| Compound | Symmetry | Case | Theory | Result |
|---|---|---|---|---|
| KCeSiS4 | P21 | (001) surface | ML-RPBE | E$_{ads}$(H) from RPBE 0.83 eV |
| MgAu3 | Pm-3m | (111) surface | ML-DFT-r2SCAN | r2SCAN E$_{ad}$(OH) -0.17 eV |
| V4Ga6Co2Ir3Pt3 | Cm | (010) surface | ML-RPBE | CO adsorption energy using the revised PBE functional of Hammer, Hansen and Nørskov -1.57 eV |
| Mg$_3$Sb$_2$As$_4$(10$\bar{1}$) slab | Cc | - | an ML model of the study of adsorption in HSE06+D4 (starting from r²SCAN's structures) | energy change on carbon adsorption using the HSE06 hybrid functional with Grimme's D4 dispersion 4.00 eV |
| PtZn(100) slab | P2$_1$3 | - | ML-RPBE | CO adsorption energy using the revised PBE functional of Hammer, Hansen and Nørskov -1.39 eV |
| In2Sn2Pd6Se3S | I4/mmm | (001) surface | ML-DFT-r2SCAN | r2SCAN E$_{ad}$(CO) -0.29 eV |
| WRe$_3$C$_2$(01$\bar{1}$2) slab | P3m1 | - | an ML model of the study of adsorption in HSE06+D4 (starting from r²SCAN's structures) | energy of adsorption of CO from the D4-corrected HSE06 hybrid functional -2.76 eV |
| Sr$_4$Cu$_4$Ga(001) slab | P4/nmm | - | ML-RPBE | E$_{ads}$(H) from RPBE -0.38 eV |
| CuGeTeRhS$_3$(100) slab | C2/c | - | an ML model of the study of adsorption in HSE06 (starting from r²SCAN's structures) | hydrogen adsorption energy calculated with the HSE06 hybrid functional -0.05 eV |
| Ti3Mo2Al3 | P63/mcm | (0001) surface | an ML model of the study of adsorption in HSE06+D4 (starting from r²SCAN's structures) | energy change on hydrogen adsorption using the HSE06 hybrid functional with Grimme's D4 dispersion -1.32 eV |
| HfZr$_4$N$_4$(31$\bar{1}$) slab | C2/m | - | ML-RPBE | E$_{ads}$(H) from RPBE -0.52 eV |
| Ti$_3$Nb(001) slab | P2$_1$/m | - | ML-RPBE | OH adsorption energy using the revised PBE functional of Hammer, Hansen and Nørskov -2.01 eV |
| La$_5$Al$_{12}$Cr$_8$Si$_9$Ge$_6$(110) slab | I4mm | - | ML-RPBE | CO adsorption energy using the revised PBE functional of Hammer, Hansen and Nørskov -1.43 eV |
| Ti$_2$Sc$_2$C$_3$(31$\bar{1}$) slab | C2/m | - | ML-RPBE | E$_{ads}$(C) from RPBE 0.97 eV |
| SiTe(311) slab | Fm$\bar{3}$m | - | an ML model of the study of adsorption in HSE06+D4 (starting from r²SCAN's structures) | energy change on hydrogen adsorption using the HSE06 hybrid functional with Grimme's D4 dispersion -0.11 eV |
| YScRuPt | P4mm | (111) surface | ML-RPBE | E$_{ads}$(C) from RPBE 1.77 eV |
| ScAl$_2$B$_4$(0001) slab | R$\bar{3}$m | - | ML-RPBE | E$_{ads}$(H) from RPBE -0.22 eV |
| KMgAsO$_4$(20$\bar{1}$) slab | C2/c | - | an ML model of the study of adsorption in HSE06 (starting from r²SCAN's structures) | NH$_3$ adsorption energy (HSE06) -0.81 eV |
| MgCoSnN(10$\bar{1}$0) slab | P$\bar{3}$m1 | - | an ML model of the study of adsorption in HSE06+D4 (starting from r²SCAN's structures) | energy change on hydrogen adsorption using the HSE06 hybrid functional with Grimme's D4 dispersion -0.52 eV |
| Ru$_3$Ir(01$\bar{1}$2) slab | R$\bar{3}$m | - | ML-RPBE | E$_{ads}$(H) from RPBE -0.51 eV |
| Sr$_3$NiGe$_2$(010) slab | Cmcm | - | ML-BEEF-vdW, on RPBE's structures | adsorption energy ΔE$_{ads}$ of N$_2$ calculated with the BEEF-vdW functional -0.23 eV |
| monoclinic Ta$_6$S(001) slab | - | - | ML-DFT-r2SCAN | energy of hydrogen adsorption with the regularized-restored SCAN (r²SCAN) functional -1.26 eV |
| V$_8$Rh(101) slab | I4/mmm | - | ML-DFT-r2SCAN | energy of nitrogen adsorption with the regularized-restored SCAN (r²SCAN) functional -2.93 eV |
| SrPt$_4$P$_6$(31$\bar{4}$2) slab | R$\bar{3}$ | - | an ML model of the study of adsorption in HSE06+D4 (starting from r²SCAN's structures) | energy change on oxygen adsorption using the HSE06 hybrid functional with Grimme's D4 dispersion -0.42 eV |
| TaSe3 | Cmcm | (010) surface | an ML model of the study of adsorption in HSE06 (starting from r²SCAN's structures) | oxygen adsorption energy calculated with the HSE06 hybrid functional 2.03 eV |
| La$_2$HfN$_3$(101) slab | P4/nmm | - | ML-DFT-r2SCAN | energy of oxygen adsorption with the regularized-restored SCAN (r²SCAN) functional -2.86 eV |
| Sc$_8$V$_9$Mo$_3$C$_{18}$(0001) slab | R$\bar{3}$m | - | an ML model of the study of adsorption in HSE06+D4 (starting from r²SCAN's structures) | energy of adsorption of CO from the D4-corrected HSE06 hybrid functional -2.38 eV |
| CoSc$_3$(001) slab | I4/mmm | - | ML-DFT-r2SCAN | r2SCAN E$_{ad}$(H$_2$O) -0.95 eV |
| Ge$_2$SbAs$_3$(100) slab | C2 | - | an ML model of the study of adsorption in HSE06+D4 (starting from r²SCAN+rVV10's structures) | energy of adsorption of CO from the D4-corrected HSE06 hybrid functional -0.11 eV |
| Ca$_2$GaBiP(001) slab | P2$_1$/m | - | ML-RPBE | E$_{ads}$(N) from RPBE 0.45 eV |
| RuIr$_3$Te$_8$(0001) slab | P$\bar{3}$m1 | - | an ML model of the study of adsorption in HSE06 (starting from r²SCAN's structures) | CO adsorption energy (HSE06) -0.64 eV |
| TeHfTa2N4 | R3m | (01-18) surface | an ML model of the study of adsorption in HSE06 (starting from r²SCAN+rVV10's structures) | oxygen adsorption energy calculated with the HSE06 hybrid functional 0.36 eV |